Surrogate-model predictions

formula & theory & work of separation [J/m²] \\
\hline
I4/mmm WSi2(001) on Fm-3m YP(100) & surrogate r2SCAN+rVV10 & 1.55 \\
Fddd titanium digermanide (111)/C2/m CuAl(001) junction & surrogate r2SCAN+rVV10 & 2.37 \\